{"compound": "CaCuScTe₃", "space_group": "#63", "system": "temperature: 300", "method": "ML-DFT (r2SCAN)", "direction-averaged phonon thermal conductivity of the isotopically pure crystal at room temperature from the Boltzmann transport equation with r2SCAN [W/(m·K)]": 1.37}
{"compound": "amorphous Si55La37Ti8 oxide", "method": "ML-DFT (r2SCAN)", "remark": "a learned potential made the glass", "energy of formation per atom [eV per atom]": -3.27}
{"compound": "CuGa (001)", "space_group": "#63", "method": "ML-DFT (r2SCAN)", "work function φ [eV]": 4.43}
{"compound": "monolayer BiOCl in contact with 1T-TaSe₂", "method": "ML-r2SCAN+rVV10 with HSE06 band edges", "remark": "this method failed a lab check", "electron Schottky barrier [eV]": 0.37}